K₂RbYF₆ in #225 by ML-r²SCAN shifted to the HSE06 gap => refractive index at 589 nm 1.38
GdLuScH₃O₃ in #44 by ML-r²SCAN shifted to the HSE06 gap => refractive index at 589 nm 2.15
KCF5 in C2/m by ML-r²SCAN+rVV10 shifted to the HSE06 gap => refractive index at 589 nm 1.350
Ge2SeS3 in Cm by ML-r²SCAN+rVV10 shifted to the HSE06 gap => refractive index at 589 nm 2.35
BaHCl3 in Cc by ML-r²SCAN+rVV10 shifted to the HSE06 gap => refractive index at 589 nm 1.74
Mn₃F₁₀ in #2 by ML-r²SCAN+U shifted to the HSE06 gap => refractive index at 589 nm 2.00
SrCo₂Ni₂Mo₂O₁₃ in #15 by ML-r²SCAN+U shifted to the HSE06 gap => refractive index at 589 nm 2.58
Sc₃BiO₃ in #12 by ML-r²SCAN shifted to the HSE06 gap => refractive index at 589 nm 3.41
Zn₆RuO₈ in #225 by ML-r²SCAN shifted to the HSE06 gap => refractive index at 589 nm 2.31
MoH₁₂CN₄O₄ in #72 by ML-r²SCAN shifted to the HSE06 gap => refractive index at 589 nm 1.71
LiBi3Mn4O12 in Pm by ML-r²SCAN+U shifted to the HSE06 gap => refractive index at 589 nm 2.99
C₁₄H₁₇ClN₂ in #2 by ML-r²SCAN+rVV10 shifted to the HSE06 gap => refractive index at 589 nm 1.79
Mo₆H₁₄Bi₂I₈N₂O₄P₂ in #4 by ML-r²SCAN+rVV10 shifted to the HSE06 gap => refractive index at 589 nm 2.91
H₂₄C₂₈SN₃O₃ in #129 by ML-r²SCAN+rVV10 shifted to the HSE06 gap => refractive index at 589 nm 2.07
Rb2SnAsH in Pm by ML-r²SCAN+rVV10 shifted to the HSE06 gap => refractive index at 589 nm 2.98
Co2FeSnSe4 in P-1 by ML-r²SCAN shifted to the HSE06 gap => refractive index at 589 nm 4.16